These calculated values have been blurred a little, so none is exact

| compound | symmetry | case | method | remark | result |
|---|---|---|---|---|---|
| HfO2 | P21/c | interstitial Ag diffusion, monoclinic, charge +1 | approximate r2SCAN | - | migration barrier (in all three dimensions) 2.28 eV |
| MoS2 | P63/mmc | interstitial potassium diffusion, bulk 2H, charge +1 | approximate r2SCAN | r2SCAN's barrier changed by -0.35 eV from the smaller supercell to the larger, so it may not be converged in the cell's size | activation energy for migration (within the (0 0 1) plane) 1.77 eV |
| GaAs | - | diffusing Pd interstitials, q = 0, zinc-blende | approximate r2SCAN | - | migration enthalpy (in all three dimensions) 0.16 eV |
| MgO | Fm-3m | interstitial chromium diffusion, rock-salt, charge +1, unpaired electrons: 5 | approximate r2SCAN | - | energy barrier for diffusion (excluding formation) (in all three dimensions) 0.46 eV |
| SiGe, ordered as zinc blende (the real alloy is random) | - | mobile interstitial Sb carrying total charge -1 | approximate r2SCAN | - | rate-limiting migration barrier (within the (1 -1 -1) plane) 1.09 eV |
| Al2O3 | R-3c | C interstitial in charge state -2, corundum | approximate HSE06 | - | energy barrier for diffusion (excluding formation) (in all three dimensions) 2.17 eV |
| ZnSe | F-43m | interstitial fluorine diffusion, zinc-blende, charge -1 | approximate HSE06 | - | migration enthalpy (in all three dimensions) 1.31 eV |
| Nb | Im-3m | vacancy-mediated Ga_Nb (V_Nb partner), bcc | approximate r2SCAN | - | rate-limiting migration barrier (in all three dimensions) 1.02 eV |
| Ag | Fm-3m | Ag-site Cu with an adjacent Ag vacancy, fcc | approximate r2SCAN | - | migration energy (in all three dimensions) 0.74 eV |
| Pt | Fm-3m | Zr on Pt moving with a neighbouring V_Pt, fcc | approximate r2SCAN | - | kinetic barrier to long-range diffusion (in all three dimensions) 1.47 eV |
| TiSi2 | Fddd | O_i, C54 | approximate r2SCAN | - | activation energy for migration (along [1 0 0]) 0.71 eV |
| zinc-blende GaSb | - | vacancy-assisted Si on Ga sites (with V_Ga), q = -2 | approximate r2SCAN | - | long-range migration barrier (in all three dimensions) 1.55 eV |